# A fitted model's guesses for possibly hypothetical materials

Yb3AgIn3Sr2 (P-62m) was studied in ML-r²SCAN, where its interband contribution to ε2 at 3 eV equals 7.04. Zr12CSe2 (I-42d) was studied in ML-r²SCAN, where its interband contribution to ε2 at 3 eV equals 15.0.